| Formula | Functional | Result |
|---|---|---|
| cubic AlSb(110)/cubic LiCl(100) interface | ML-r²SCAN+rVV10 with HSE06 band edges | hole barrier from AlSb into LiCl 3.8 eV |
| orthorhombic Zn2PN3(100)/cubic C(111) interface | ML-r²SCAN+rVV10 with HSE06 band edges | hole barrier from Zn2PN3 into C -0.4 eV |
| tetragonal MgF2(101)/rhombohedral SnSb2Te4(0001) interface | ML-r²SCAN+rVV10 with HSE06 band edges | hole barrier from MgF2 into SnSb2Te4 -5.7 eV |
| cubic LiCl(100)/tetragonal AlInAs2(100) [zincblende (110)] interface | ML-r²SCAN+rVV10 with HSE06 band edges | hole barrier from LiCl into AlInAs2 -3.8 eV |
| Ia-3 Lu2O3(100) on Fd-3m Si(100), fit 2 | ML-r²SCAN+rVV10 with HSE06 band edges | hole barrier from Lu2O3 into Si -3.2 eV |
| monoclinic TiS3(10-1)/cubic BaZrO3(100) interface | ML-r²SCAN+rVV10 with HSE06 band edges | hole barrier from TiS3 into BaZrO3 1.2 eV |
| cubic K2SiF6(111)/hexagonal InN(10-10) interface | ML-r²SCAN+rVV10 with HSE06 band edges | hole barrier from K2SiF6 into InN -5.1 eV |
| P4/nmm BaHI(001) on P4mm BaTiO3(100), fit 2 | ML-r²SCAN+rVV10 with HSE06 band edges | hole barrier from BaHI into BaTiO3 1.1 eV |
| cubic PtAs2(100)/tetragonal HfO2(100) interface | ML-r²SCAN+rVV10 with HSE06 band edges | hole barrier from PtAs2 into HfO2 3.3 eV |
| cubic AlAs(110)/cubic RbH(100) interface | ML-r²SCAN+rVV10 with HSE06 band edges | hole barrier from AlAs into RbH -0.6 eV |
| Fm-3m CaF2(110) on P63mc ZnS(10-10) [4H polytype] | ML-r²SCAN+rVV10 with HSE06 band edges | hole barrier from CaF2 into ZnS -3.9 eV |
| tetragonal BaTiO3(100)/tetragonal AlInP2(100) [zincblende (110)] interface | ML-r²SCAN+rVV10 with HSE06 band edges | hole barrier from BaTiO3 into AlInP2 -2.3 eV |
| orthorhombic NaMgF3(010)/tetragonal CuInS2(101) interface | ML-r²SCAN+rVV10 with HSE06 band edges | hole barrier from NaMgF3 into CuInS2 -4.7 eV |
| Fm-3m PbS(100) on C2221 Y3TaO7(010), fit 2 | ML-r²SCAN+rVV10 with HSE06 band edges | hole barrier from PbS into Y3TaO7 2.2 eV |
| cubic Ar(100)/orthorhombic FeSe2(101) interface | ML-r²SCAN+rVV10 with HSE06 band edges | hole barrier from Ar into FeSe2 -5.6 eV |
| Fm-3m KF(100) on Pnma SrCaSn(100), fit 2 | ML-r²SCAN+rVV10 with HSE06 band edges | hole barrier from KF into SrCaSn -6.9 eV |
| tetragonal ZrSiO4(110)/rhombohedral Bi2GeTe4(0001) interface | ML-r²SCAN+rVV10 with HSE06 band edges | hole barrier from ZrSiO4 into Bi2GeTe4 -4.3 eV |
| cubic Cs2TeCl6(100)/cubic Si(111) interface | ML-r²SCAN+rVV10 with HSE06 band edges | hole barrier from Cs2TeCl6 into Si -1.4 eV |
| trigonal CaSb2O6(10-12)/tetragonal Ga2AsP(001) [zincblende (100)] interface | ML-r²SCAN+rVV10 with HSE06 band edges | hole barrier from CaSb2O6 into Ga2AsP -3.8 eV |
| I-43m Li3NbO4(100) on R-3m CuGaO2(11-20) | ML-r²SCAN+rVV10 with HSE06 band edges | hole barrier from Li3NbO4 into CuGaO2 -2.6 eV |
| cubic BaZrO3(100)/trigonal HfS2(0001) interface | ML-r²SCAN+rVV10 with HSE06 band edges | hole barrier from BaZrO3 into HfS2 0.4 eV |
| rhombohedral CaCN2(01-12)/triclinic HfZrO4(001) [baddeleyite (001)] interface | ML-r²SCAN+rVV10 with HSE06 band edges | hole barrier from CaCN2 into HfZrO4 1.4 eV |
| tetragonal CuAlTe2(110)/orthorhombic CaNb2O6(100) interface | ML-r²SCAN+rVV10 with HSE06 band edges | hole barrier from CuAlTe2 into CaNb2O6 2.6 eV |
| cubic SrTe(100)/tetragonal CuInTe2(103) interface | ML-r²SCAN+rVV10 with HSE06 band edges | hole barrier from SrTe into CuInTe2 -0.6 eV |
| cubic Na2O(111)/cubic InP(111)B interface, lattice match 2 | ML-r²SCAN+rVV10 with HSE06 band edges | hole barrier from Na2O into InP -1.1 eV |
| cubic PbTiO3(100)/tetragonal Ca4As2O(001) interface | ML-r²SCAN+rVV10 with HSE06 band edges | hole barrier from PbTiO3 into Ca4As2O -2.4 eV |
| Fm-3m K2PtCl6(100) on Pmc21 ScAlN2(010) [wurtzite (10-10)] | ML-r²SCAN+rVV10 with HSE06 band edges | hole barrier from K2PtCl6 into ScAlN2 -1.8 eV |
| P-3m1 BaMg2P2(0001) on Pm-3m BaSnO3(100), fit 2 | ML-r²SCAN+rVV10 with HSE06 band edges | hole barrier from BaMg2P2 into BaSnO3 2.4 eV |
| orthorhombic ZrO2(110)/hexagonal WSe2(0001) interface | ML-r²SCAN+rVV10 with HSE06 band edges | hole barrier from ZrO2 into WSe2 -1.8 eV |
| tetragonal SrO2(001)/orthorhombic BaZnF4(110) interface | ML-r²SCAN+rVV10 with HSE06 band edges | hole barrier from SrO2 into BaZnF4 2.4 eV |
| tetragonal BiOF(001)/rhombohedral RbIO3(11-20) interface, lattice match 2 | ML-r²SCAN+rVV10 with HSE06 band edges | hole barrier from BiOF into RbIO3 -0.5 eV |
| cubic ScPdSb(100)/cubic InP(100) interface | ML-r²SCAN+rVV10 with HSE06 band edges | hole barrier from ScPdSb into InP 1.2 eV |